Surrogate-model predictions for materials that may not exist

[ML-r2SCAN+rVV10 with HSE06 band edges] Pt(001) on YTaO4(−111) (M′-fergusonite structure): electron barrier = 2.59 eV
[ML-r2SCAN+rVV10] CoSn (101̄0) covered by CdF₂ (111) (remark: this method failed a lab check): work of separation = 0.95 J/m²
[ML-r2SCAN with HSE06 band edges] C₁₅H₁₆O₃S (#7), interstitial hydrogen (Hᵢ) (remark: further charges may be stable): transition level above valence band (0/-1) = 3.07 eV
[ML-r2SCAN] Cs₄Au₃As (#25): predicted band gap = 0.04 eV
[ML-HSE06] magnesium fluoride (#12): predicted band gap = 9.08 eV
[ML-r2SCAN+rVV10 with HSE06 band edges] Ti (0001)/SiGe (110) interface (remark: this method failed a lab check): electron barrier = 0.65 eV
[ML-HSE06] yttrium scandate (#185), bromine atom occupying an oxygen lattice site (BrO) (remark: further charges may be stable): transition level above valence band (+1/0) = 4.40 eV
[ML-r2SCAN+rVV10 with HSE06 band edges] 1L-BiOI on a Tl (0001) electrode (remark: this method failed a lab check): electron barrier = -0.57 eV
[ML-r2SCAN] Ti₁₄S₅ (#200) (remark: without LO-TO splitting): highest zone-center phonon frequency = 402 cm⁻¹
[ML-r2SCAN] Ra₂La₄NbBiO₁₂ (#11): formation energy = -3.14 eV per atom
[ML-r2SCAN] Cu₃SnTe₄(211) (#121): surface energy = 0.41 J/m²
[ML-r2SCAN] aluminum (#194), isolated Ge impurity: heat of solution from its element = 0.69 eV
[ML-HSE06] LiInZrO₄ (#74): predicted band gap = 4.84 eV
[ML-DD-RSH-CAM] DyYGaAlO₆ (#2), gallium-on-yttrium antisite (GaY) (remark: further charges may be stable; 4f levels left out): transition level above valence band (+1/0) = 1.47 eV
[ML-DD-RSH-CAM] CaHo2ZrO6 (R3), Mg on Ca's site (remark: further charges may be stable; 4f levels left out): transition level above valence band (+1/0) = 1.75 eV
[ML-r2SCAN] HgWAsPSe₂ (#156): mean lattice thermal conductivity with one isotope of each element at 300 K by the Boltzmann equation in r2SCAN = 7.1 W/(m K)